Estimated by a model fitted to DFT

{"compound": "bulk 2H-MoS2", "system": "complex of N substituting for S and a Sb atom occupying a Mo site", "method": "surrogate HSE06", "binding energy with the Fermi level at the valence band's top [eV]": 0.38}
{"compound": "rutile GeO2", "system": "1NN complex of Ni occupying one Ge site with Li substituting for Ge", "method": "ML-HSE06", "binding energy (positive if they attract) (between neutral defects) [eV]": 1.18}
{"compound": "baddeleyite-type HfO2", "system": "substitutional Sn on the Hf site and interstitial H side by side", "method": "ML-predicted HSE06", "fixed-charge binding energy (q = +1) [eV]": 0.1}
{"compound": "3C-SiC", "space_group": "F-43m", "system": "Ge atom occupying a Si site next to substitutional O on the C sublattice", "method": "surrogate HSE06", "binding energy (positive if they attract) (between neutral defects) [eV]": 0.31}
{"compound": "zircon-type HfSiO4", "system": "complex of Be on the Si site and a N atom occupying an O site", "method": "ML-HSE06", "binding energy with pair and constituents neutral [eV]": 2.74}
{"compound": "wurtzite ZnO", "system": "vacancy of Zn next to interstitial F", "method": "estimated HSE06", "neutral binding energy [eV]": 2.05}
{"compound": "Si2N2O", "space_group": "Cmc21", "system": "Li_Si substitutional defect as a nearest neighbour of an interstitial N atom", "method": "ML-predicted HSE06", "energy gain upon Li_Si(-2) + N_i(-1) → Li_Si–N_i(-3) [eV]": 0.55}
{"compound": "rutile SnO2", "system": "Na_Sn substitution beside Al in place of one Sn atom", "method": "ML-estimated HSE06", "energy released by the reaction Al_Sn(-1) + Na_Sn(-3) → Al_Sn–Na_Sn(-4) [eV]": -1.06}